Estimated by a model fitted to DFT

a Ta2AlC(0001) [P63/mmc]/CoPt(001) [P4/mmm] stack was studied in estimated r2SCAN+rVV10, where its work of separation equals 6.05 J/m².